Li2BiClO6 (P21/c) | ML-r2SCAN shifted to the HSE06 gap | Abbe number 31